Learned estimates of DFT results for possibly hypothetical materials.

AlTaO4 (P3121) / ML-G0W0 with spin-orbit coupling / estimated band gap 8.20 eV
PdGeO4 (C2/m) / ML-G0W0 with spin-orbit coupling / estimated band gap 3.33 eV
InGa2As3 (I-4m2) / ML-HSE06 / estimated band gap 0.88 eV
Y2Au7Sb (P-4m2) / ML-HSE06 / estimated band gap 0.00 eV
AcBeSi3TcN8 (C2) / ML-HSE06 / estimated band gap 2.08 eV
Sc3Cd2In3HgCl18 (I-4m2) / ML-HSE06 / estimated band gap 2.87 eV
CaYCu2O8 (F222) / ML-HSE06 / estimated band gap 0.26 eV
ScSn3SeF13 (Pmmn) / ML-HSE06 / estimated band gap 3.71 eV